Estimated by a model fitted to DFT

formula; method; remark; work of separation (WoS) [J m-2]
loellingite FeAs2(010)/monoclinic BiO2(100) interface; ML-estimated r2SCAN+rVV10; -; 1.5
cubic ZrRh3(110)/tetragonal CaHCl(001) interface; ML-estimated r2SCAN+rVV10; this method failed a lab check: work of separation; 0.75
hexagonal SrAg5(0001)/trigonal TiTe2(0001) interface; ML-estimated r2SCAN+rVV10; -; 1.11
hexagonal Ru2B3(10-10)/MAX-phase Ti2GaN(10-10) interface; ML-estimated r2SCAN+rVV10; -; 2.98
Pm-3m NiAl(110) on R32 Ni3Se2(10-11); ML-estimated r2SCAN+rVV10; -; 1.81
cubic CaO(100)/tetragonal Ca4Sb2O(001) interface; ML-estimated r2SCAN+rVV10; -; 0.78
hexagonal BaAg5(10-10)/hexagonal Co(0001) interface; ML-estimated r2SCAN+rVV10; -; 2.14
I4/mmm TiH2(101) on P63/mcm Sc5Ge3(10-10); ML-estimated r2SCAN+rVV10; -; 2.19
I4/mcm W5Si3(110) on Fm-3m NaCl(110); ML-estimated r2SCAN+rVV10; this method failed a lab check: work of separation; 0.71
tetragonal Sn(101)/hexagonal Ti(10-10) interface; ML-estimated r2SCAN+rVV10; -; 3.05
R-3m TlBiS2(0001) on P-3m1 La2O2S(0001); ML-estimated r2SCAN+rVV10; -; 0.27
cubic ZrC(100)/orthorhombic Bi2TeO6(010) interface; ML-estimated r2SCAN+rVV10; this method failed a lab check: work of separation; 2.34